These calculated values have been blurred a little, so none is exact

compound, space group, case, theory, remark, result
bixbyite In2O3, Ia-3, C on O's site next to Sn on In's site, approximate HSE06, at or just beyond a band edge in HSE06, transition level below conduction band (0/-1) -0.12 eV
molybdenite (MoS2), P63/mmc, niobium dopant on a molybdenum site next to a nitrogen dopant on a sulfur site, approximate HSE06, -, binding energy (positive if they attract) (between neutral defects) 0.69 eV
θ-Al2O3, -, "migration of the potassium interstitial, q = +1", approximate r2SCAN, -, migration barrier (along [0 1 0]) 1.13 eV
orthorhombic HfO2, Pca21, hafnium vacancy next to a titanium dopant on a hafnium site, approximate HSE06, Ti_Hf–v_Hf(+2) can rearrange into a lower defect; the host may rearrange around Ti_Hf–v_Hf(+2); the host may rearrange around Ti_Hf–v_Hf(0); Ti_Hf–v_Hf can rearrange into a lower defect, transition level above valence band (+2/0) 0.45 eV
beta-N4Si3, P63/m, nitrogen vacancy next to a titanium dopant on a silicon site, approximate HSE06, -, binding energy (positive if they attract) (Ti_Si(0) + v_N(+3) → Ti_Si–v_N(+3)) 0.51 eV
monoclinic GaInO4Zn, P2/m, "zinc divacancy, an ordered alloy", approximate HSE06, v_Zn–v_Zn can rearrange into a lower defect; the host may rearrange around v_Zn(+1); a lower state of v_Zn(+1) may be missing, binding energy (positive if they attract) (v_Zn(-2) + v_Zn(+1) → v_Zn–v_Zn(-1)) 1.66 eV
beta-Ga2O3, C2/m, N on O's site next to Ti on Ga's site, approximate HSE06, N_O–Ti_Ga(+5) may not be converged; N_O–Ti_Ga(+4) may not be converged; the host may rearrange around N_O–Ti_Ga(+5), transition level above valence band (+5/+4) 0.38 eV
GaP, -, "migration of the silver interstitial, q = +1", approximate HSE06, -, migration barrier (in all three dimensions) 0.27 eV
C-type O3Y2, -, yttrium vacancy next to a nitrogen dopant on an oxygen site, approximate HSE06, -, transition level below conduction band (+1/0) 3.42 eV
monoclinic HfO4Zr, Pc, "interstitial hydrogen atom next to a lanthanum dopant on a zirconium site, an ordered alloy", approximate HSE06, -, transition level above valence band (0/-2) 3.85 eV
monoclinic O2Zr, P21/c, oxygen vacancy next to a tantalum dopant on a zirconium site, approximate HSE06, -, binding energy (positive if they attract) (Ta_Zr(0) + v_O(-1) → Ta_Zr–v_O(-1)) 1 eV
GaN, P63mc, "Mo migration by the interstitial mechanism, wurtzite, charge +3, unpaired electrons: 3", approximate HSE06, "If the spin changes on the way, to 1 unpaired electrons, the barrier in r2SCAN could be as low as 1.70 eV; If the spin changes on the way, to 1 unpaired electrons, the barrier in HSE06 could be as low as 1.93 eV", migration barrier (within the (0 0 1) plane) 1.75 eV
3C-CSi, -, "V_Si-mediated P_Si diffusion, q = +1", approximate r2SCAN, "In r2SCAN the search met a form with two or more host atoms on other elements' sites, 3.4 eV under the path's top; The program warned of excitonic_instability at the lowest form or on the highest hop, so an electronic state may not be the lowest; At the highest saddle the closed shell isn't the lowest electronic state; If the spin changes on the way, to 2 unpaired electrons, the barrier in r2SCAN could be as low as 5.68 eV; If the spin changes on the way, to 2 unpaired electrons, the barrier in HSE06 could be as low as 6.40 eV", migration barrier (in all three dimensions) 5.96 eV
HfSiO4, I41/amd, Al on Si's site next to interstitial H, approximate HSE06, -, binding energy (positive if they attract) (between neutral defects) 6.15 eV
cubic O3Sc2, Ia-3, oxygen vacancy next to a nitrogen dopant on an oxygen site, approximate HSE06, N_O–v_O(+6) may not be converged, transition level above valence band (+6/+4) 0.73 eV
wurtzite AlN, P63mc, Ga on Al's site next to Ge on Al's site, approximate HSE06, -, transition level above valence band (+1/-1) 4.58 eV
MgO, -, scandium dopant on a magnesium site next to a boron dopant on a magnesium site, approximate HSE06, -, transition level above valence band (0/-1) 5.52 eV
OZn, -, nitrogen dopant on an oxygen site, approximate HSE06, -, transition level above valence band (0/-1) 1.51 eV
Si, -, interstitial chlorine atom next to a substitutional sulfur atom, approximate HSE06, -, binding energy (positive if they attract) (between neutral defects) 2.01 eV
rutile O2Sn, -, interstitial hydrogen atom next to an indium dopant on a tin site, approximate HSE06, -, binding energy (positive if they attract) (In_Sn(0) + H_i(+1) → In_Sn–H_i(+1)) 0.04 eV
hexagonal La2O3, -, interstitial hydrogen atom next to a nitrogen dopant on an oxygen site, approximate HSE06, the host may rearrange around N_O–H_i(+6); N_O–H_i(+6) may not be converged; N_O–H_i(+5) may not be converged, transition level above valence band (+6/+5) 1.14 eV
Ge, -, arsenic-vacancy complex, approximate HSE06, -, transition level above valence band (0/-1) 0.46 eV
zinc-blende GaAs, F-43m, Mg on Ga's site next to Si on As's site, approximate HSE06, -, binding energy (positive if they attract) (Mg_Ga(-1) + Si_As(-1) + h⁺ → Mg_Ga–Si_As(-1)) -0.13 eV
rutile GeO2, P42/mnm, antimony dopant on a germanium site next to an aluminum dopant on a germanium site, approximate HSE06, -, binding energy (positive if they attract) (Fermi level at mid-gap) 0.37 eV
diamond-cubic C, -, "migration of the chlorine interstitial, q = +1", approximate HSE06, -, migration barrier (in all three dimensions) 0.36 eV
YOF, R-3m, "Hf migration by the interstitial mechanism, rhombohedral, charge +2, unpaired electrons: 2", approximate r2SCAN, "If the spin changes on the way, to 0 unpaired electrons, the barrier in r2SCAN could be as low as 3.91 eV", migration barrier (within the (0 0 1) plane) 4 eV
BN, F-43m, "Na migration by the interstitial mechanism, zinc-blende, charge +1", approximate r2SCAN, -, migration barrier (in all three dimensions) 1.83 eV
InGaAs2, P-4m2, "Mn migration by the interstitial mechanism, ordered zinc-blende, charge +2, unpaired electrons: 5", approximate HSE06, -, migration barrier (within the (0 0 1) plane) 0.75 eV
rhombohedral LaAlO3, R-3c, Hf on Al's site next to a vacancy of O, approximate HSE06, -, binding energy (positive if they attract) (Hf_Al(+1) + v_O(+1) → Hf_Al–v_O(+2)) 0.1 eV
InP, -, "migration of the nitrogen interstitial, q = +1, unpaired electrons: 2", approximate r2SCAN, "If the spin changes on the way, to 0 unpaired electrons, the barrier in r2SCAN could be as low as 1.08 eV; If the spin changes on the way, to 0 unpaired electrons, the barrier in HSE06 could be as low as 1.18 eV", migration barrier (in all three dimensions) 1.88 eV
α-quartz O2Si, -, "V_O-mediated N_O diffusion, q = -1", approximate r2SCAN, At the highest saddle the closed shell isn't the lowest electronic state, migration barrier (along [0 0 1]) 4.65 eV